Machine-learning estimates, not calculations

## h-BN in P63/mmc, Co_i-Na_i pair
estimated HSE06 results
fixed-charge binding energy for Co_i(0) + Na_i(+1) → Co_i–Na_i(+1): 0.59 eV

## C in Fd-3m, Sc hopping via vacancies, diamond-cubic, on C's site, paired with a vacancy of C, charge -1
ML-r2SCAN results
energy barrier for diffusion (excluding formation): 8.68 eV

## 2H-MoS2 in P63/mmc, 1NN complex of Al occupying one Mo site with the P-on-S substitution
ML-predicted HSE06 results
stabilization energy of the pair in Al_Mo(-1) + P_S(-1) → Al_Mo–P_S(-2): -0.25 eV

## theta-Al2O3, 1NN complex of the Ga-on-Al substitution with Ba at a site normally held by Al
ML-estimated HSE06 results
remark: shallow levels aren't counted
location of ε(+1/0) above the valence band edge: 1.1 eV

## MgO in Fm-3m, B substituting for Mg next to the Li_i defect
ML-estimated HSE06 results
remark: shallow levels aren't counted
transition level above valence band (+2/+1): 5.2 eV

## hexagonal GaN, nearest-neighbor pair of interstitial oxygen and a F_N substitution
ML-estimated HSE06 results
energy lowering upon pairing, F_N(+2) + O_i(-2) → F_N–O_i(0): 4.31 eV

## monoclinic ZrO2, Ge on Zr's site next to Se on O's site
estimated HSE06 results
remark: shallow levels aren't counted
thermodynamic charge transition level (+2/0) from the valence band: 1.71 eV

## bixbyite In2O3, substitutional Ge on the In site immediately neighbouring Be at a site normally held by In
ML-HSE06 results
complex binding energy with E_F at mid-gap: 0.44 eV

## ZnSe in F-43m, interstitial In diffusion, zinc-blende, charge +3
ML-predicted r2SCAN results
migration barrier: 1.26 eV

## NiSi in Pnma, Bi migration by the vacancy mechanism, orthorhombic, on Ni's site, paired with a vacancy of Ni
surrogate r2SCAN results
activation energy for migration: 2.51 eV

## zinc-blende GaAs, single P atom replacing Ga immediately neighbouring S occupying one As site
ML-estimated HSE06 results
Fermi-level-dependent binding energy at mid-gap: 0.44 eV

## Si2N2O, Al on interstitial sites in the 0 charge state, orthorhombic
ML-estimated HSE06 results
migration barrier: 0.73 eV

## zinc-blende AlAs, extra Fe atom between lattice sites as a nearest neighbour of a single Cl atom replacing As
ML-HSE06 results
binding energy (positive if they attract) (Fermi level at mid-gap): 0.35 eV

## bulk 2H-WS2, F on S's site next to Re on W's site
ML-estimated HSE06 results
remark: shallow levels aren't counted
transition level above valence band (+1/0): 0.49 eV

## A-La2O3, Zn_La-Li_i complex
ML-estimated HSE06 results
complex binding energy with E_F at the conduction band's bottom: 0.69 eV

## wurtzite AlN, nearest-neighbor pair of a hydrogen atom at an interstitial site and a Mn_Al substitution
ML-HSE06 results
remark: shallow levels aren't counted
+1/0 charge-state transition energy above the VBM: 1.53 eV

## polar orthorhombic HfO2 in Pca21, La_Hf-O_i pair
surrogate HSE06 results
binding energy at E_F = the conduction band's bottom: 0.37 eV

## α-quartz SiO2, Y_Si-Cr_i complex
ML-estimated HSE06 results
remark: shallow levels aren't counted
transition level above valence band (+2/+1): 0.14 eV

## ZnO, interstitial Ba with charge +2, wurtzite
estimated r2SCAN results
migration barrier: 0.74 eV

## orthorhombic YF3, interstitial W with charge +1
estimated r2SCAN results
migration energy: 1.54 eV

## zinc-blende InP, W on In's site next to W on In's site
ML-HSE06 results
remark: shallow levels aren't counted
+4/+3 level relative to the VBM: 0.18 eV

## HfZrO4 in Pc, N replacing an O atom beside Hf on the O site, an ordered alloy
ML-HSE06 results
binding energy of the neutral pair: 3.05 eV

## β-Si3N4 in P63/m, Ge atom occupying a Si site paired with Y substituting for Si
ML-HSE06 results
remark: shallow levels aren't counted
depth of the 0/-1 level below the CBM: 4.85 eV

## InGaZnO4 in P2/m, Na atom occupying a Zn site paired with a vacant Zn site, an ordered alloy
ML-estimated HSE06 results
remark: shallow levels aren't counted
0/-3 thermodynamic level (from VBM): 1.7 eV

## CoSi2 in Fm-3m, B_Co-V_Co pair, fluorite-type
estimated r2SCAN results
rate-limiting migration barrier: 2.6 eV

## alpha-SnO in P4/nmm, Li on Sn's site next to a vacancy of Sn
ML-estimated HSE06 results
remark: shallow levels aren't counted
-1/-2 ionization level above the VBM: 0.17 eV

## argutite (GeO2), Mn occupying one Ge site adjacent to Sr on the Ge sublattice
estimated HSE06 results
remark: shallow levels aren't counted
+1/0 level relative to the VBM: 0.82 eV

## rutile TiO2, As_O-H_i pair
surrogate HSE06 results
remark: shallow levels aren't counted
ε(+6/+4) referenced to the valence band edge: 1.75 eV

## 4H-SiC, B on C's site next to interstitial F
ML-estimated HSE06 results
complex binding energy with E_F at the valence band's top: 2.4 eV

## Cu2O in Pn-3m, nearest-neighbour configuration of one Cr atom in an interstitial position and Sc on the Cu sublattice
ML-HSE06 results
remark: shallow levels aren't counted
+2/+1 thermodynamic level (from VBM): 1.05 eV

## zinc-blende SiGe, In on Si's site next to Pd on Ge's site, an ordered alloy
ML-predicted HSE06 results
remark: shallow levels aren't counted
(-1/-2) level measured from the valence band maximum: 1 eV

## 2H-WSe2, nearest-neighbour configuration of W occupying one Se site and Si occupying one W site
surrogate HSE06 results
remark: shallow levels aren't counted
transition level above valence band (0/-1): 0.35 eV